Machine-learning estimates, not calculations

Q: What does ML-HSE06 give for the 1NN complex of F occupying one O site with Be occupying one Y site in cubic Y2O3 (remark: shallow levels aren't counted)?
A: The transition level above valence band (0/-1) is 5.22 eV.

Task: estimate the ML-predicted HSE06 result for B at a site normally held by Al immediately neighbouring the N_i defect in theta-Al2O3 (remark: shallow levels aren't counted).
Answer: position of the +3/+2 level above the VBM 0.15 eV

Q: What does surrogate HSE06 give for a complex of substitutional germanium on the aluminum sublattice and interstitial manganese in wurtzite AlN (remark: shallow levels aren't counted)?
A: The thermodynamic 0/-1 level above the valence band is 4.43 eV.

Q: What does ML-predicted HSE06 give for a Ba_Si substitution next to a Ga atom occupying a Si site in α-quartz SiO2 [P3221] (remark: shallow levels aren't counted)?
A: The transition level above valence band (+1/0) is 1.26 eV.

Q: What does estimated HSE06 give for the Ta_Be-O_i pair in wurtzite BeO (remark: shallow levels aren't counted)?
A: The (0/-1) level measured from the valence band maximum is 5.3 eV.

Q: What does surrogate HSE06 give for an extra Cu atom between lattice sites next to Si at a site normally held by Ge in quartz-type GeO2 (remark: shallow levels aren't counted)?
A: The location of ε(+2/+1) above the valence band edge is 1.27 eV.

Task: estimate the ML-predicted HSE06 result for a Cd_Hf substitution paired with tungsten substituting for hafnium in polar orthorhombic HfO2 [Pca21] (remark: shallow levels aren't counted).
Answer: +1/0 thermodynamic level (from VBM) 0.86 eV

Q: What does ML-estimated HSE06 give for the I_N-Cr_i pair in cubic BN (remark: shallow levels aren't counted)?
A: The thermodynamic charge transition level (+2/+1) from the valence band is 3.53 eV.

Task: estimate the surrogate HSE06 result for the Fe_Sn substitutional defect next to the H_i defect in rutile SnO2 (remark: shallow levels aren't counted).
Answer: +2/+1 thermodynamic level (from VBM) 0.48 eV

Task: estimate the surrogate HSE06 result for a Ba_In substitution next to a fluorine interstitial in crystalline InGaZnO4, with Ga and Zn ordered in rows (remark: shallow levels aren't counted).
Answer: transition level above valence band (0/-1) 1.06 eV

Q: What does ML-estimated HSE06 give for Fe substituting for Zr in the first coordination shell of the V_Zr defect in HfZrO4 [Pc] (an ordered alloy) (remark: shallow levels aren't counted)?
A: The position of the -3/-5 level above the VBM is 2.16 eV.

Task: estimate the ML-predicted HSE06 result for the Al_Ca-Ta_Ca complex in alpha-CaF2 (remark: shallow levels aren't counted).
Answer: ε(-2/-3) − E_V 9.39 eV

Q: What does surrogate HSE06 give for Re on Ga's site next to a vacancy of P in zinc-blende GaP [F-43m] (remark: shallow levels aren't counted)?
A: The thermodynamic 0/-1 level above the valence band is 1.06 eV.

Q: What does ML-predicted HSE06 give for Au occupying one C site with the Be_i defect as its nearest neighbour in 4H-SiC (remark: shallow levels aren't counted)?
A: The energy of the +1/0 transition above the valence band top is 1.52 eV.

Q: What does ML-estimated HSE06 give for Sb replacing a C atom beside substitutional P on the C sublattice in C [Fd-3m] (remark: shallow levels aren't counted)?
A: The energy of the +1/0 transition above the valence band top is 3.44 eV.

Q: What does surrogate HSE06 give for a complex of a Re_Ti substitution and a C interstitial in anatase TiO2 [I41/amd] (remark: shallow levels aren't counted)?
A: The transition level above valence band (0/-1) is 3.42 eV.